{"formula": "tetragonal iron vanadate", "sg": "I41/amd", "xc": "ML-PBEsol+U", "remark": "without LO-TO splitting", "highest zone-center phonon [cm-1]": 911}
{"formula": "tetragonal NaHf4AlBi2N2", "sg": "P-42m", "xc": "ML-r2SCAN+rVV10", "bulk modulus [GPa]": 70}
{"formula": "triclinic C26H8F2O4S4", "sg": "P-1", "xc": "ML-HSE06", "estimated band gap [eV]": 0.94}
{"formula": "tetragonal CuGe2BP4", "sg": "I-4", "xc": "ML-HSE06 with spin-orbit coupling where it matters, over all directions", "electron effective mass [m_e]": 0.34}
{"formula": "SnO2", "sg": "I41/amd", "case": "(101) surface", "xc": "an ML model of the study of adsorption in HSE06 (starting from r2SCAN's structures)", "adsorption energy of F by HSE06 [eV]": 1.86}
{"formula": "hexagonal SrPt2Ag3", "sg": "P6/mmm", "case": "neutral Pt vacancy defect, Pt-rich limit", "xc": "ML-r²SCAN", "formation energy [eV]": 0.94}
{"formula": "(110) tetragonal ScZr4Ru5 surface", "sg": "P4/mmm", "xc": "an ML model of the study of adsorption in HSE06 (starting from r2SCAN's structures)", "adsorption energy of H by HSE06 [eV]": -1.24}
{"formula": "BaCaW2O8", "sg": "P21/c", "xc": "ML-r2SCAN+U", "shear modulus [GPa]": 25.8}
{"formula": "orthorhombic HfAlNiC", "sg": "Cmcm", "xc": "ML-r²SCAN", "plasma frequency [eV]": 3.99}
{"formula": "interface of BiScO3 with KNbO3, coherently strained to (001)-oriented PbSnO3", "xc": "an ML model of a dielectric-dependent hybrid + spin-orbit coupling", "remark": "this method failed a lab check", "electron barrier from the first layer into the second [eV]": -1.08}
{"formula": "interface of InAs0.75Sb0.25 with InAs, coherently strained to (001)-oriented InP", "xc": "ML-HSE06 + spin-orbit coupling", "remark": "this method failed a lab check", "hole barrier from the first layer into the second [eV]": 0.35}
{"formula": "(010) monoclinic Al6ON5Cl surface", "sg": "Cc", "xc": "an ML model of the study of adsorption in HSE06 (starting from r2SCAN's structures)", "adsorption energy of N by HSE06 [eV]": 1.09}
{"formula": "NdIr4In", "sg": "F-43m", "xc": "ML-r²SCAN", "shear modulus [GPa]": 57}
{"formula": "Sr3Al on amorphous ZrO2", "xc": "ML-r²SCAN", "remark": "a learned potential made the glass", "unrelaxed work of separation [J/m²]": 3.03}
{"formula": "orthorhombic Al5Pt3", "sg": "Cmmm", "xc": "an ML model of the bands' velocities (r2SCAN, with PBEsol's spin-orbit correction)", "plasma energy in r2SCAN [eV]": 5.40}
{"formula": "Pnnm FeSe2(101)/I-42d CuAlTe2(001) interface", "xc": "ML-r2SCAN+rVV10 with HSE06 band edges", "valence offset (film less substrate) [eV]": 0.00}
{"formula": "Ge(110)/HfOs interface", "xc": "ML-r²SCAN", "interface energy [J/m²]": 0.99}
{"formula": "glassy Se-Ge-Te (32 at.% Ge and 8 at.% Te, balance Se)", "xc": "ML-r2SCAN+rVV10", "remark": "a learned potential made the glass", "density [g/cm³]": 4.33}
{"formula": "cubic magnesium polonide", "sg": "F-43m", "xc": "ML-r²SCAN", "mean lattice thermal conductivity with one isotope of each element at 300 K by the Boltzmann equation in r2SCAN [W/(m K)]": 8.7}
{"formula": "triclinic RbCu3Ni4(P2O6F)(P2O7)3", "sg": "P1", "case": "F vacancy migration, ion charge: -1, path: the easiest", "xc": "ML-HSE06 on a learned potential's paths", "migration barrier [eV]": 2.06}
{"formula": "rhombohedral Ca7Ta8O27", "sg": "R3m", "xc": "ML-r²SCAN", "electron effective mass [m_e]": 1.33}
{"formula": "Immm V3B4(001) on Fm-3m NaBr(100), coincidence cell 2", "xc": "ML-r2SCAN+rVV10", "remark": "this method failed a lab check", "work of separation [J/m²]": 0.58}
{"formula": "non-crystalline Co-B-Si (9 at.% B and 4 at.% Si, balance Co)", "xc": "ML-r²SCAN", "remark": "a learned potential made the glass", "density [g/cm³]": 8.50}
{"formula": "orthorhombic Y3Ge2Pd2O12", "sg": "Pmn21", "xc": "ML-PBEsol", "shear modulus [GPa]": 75}
{"formula": "tetragonal Y16SiGe3Bi9Sb3", "sg": "I4/m", "xc": "ML-r²SCAN", "bulk modulus [GPa]": 61}
{"formula": "orthorhombic Ca2GeH5", "sg": "Pnma", "xc": "ML-r²SCAN", "electron effective mass [m_e]": 0.72}
{"formula": "I-42d CuAlS2(101) covered by Pm-3m SrMg(100)", "xc": "ML-r2SCAN+rVV10 with HSE06 band edges", "remark": "this method failed a lab check", "electron barrier [eV]": 1.06}
{"formula": "cubic samarium disilicate", "sg": "Fd-3m", "xc": "ML-r²SCAN", "shear modulus [GPa]": 131}
{"formula": "(11-20) rhombohedral HgZnTe2 surface", "sg": "R3m", "xc": "ML-r2SCAN+rVV10", "ionization potential [eV]": 5.25}
{"formula": "Ge(001)/RuAl interface", "xc": "ML-r²SCAN", "interface energy [J/m²]": 0.95}
{"formula": "glassy Co-N (49 at.% N, balance Co)", "xc": "ML-r²SCAN", "remark": "a learned potential made the glass; the modulus is about 15% above a fully relaxed glass's", "Young's modulus [GPa]": 115}
{"formula": "ZnO(10−10) (wurtzite structure) with a Sb(0001) overlayer", "xc": "ML-r2SCAN+rVV10", "remark": "this method failed a lab check", "work of separation [J/m²]": 0.58}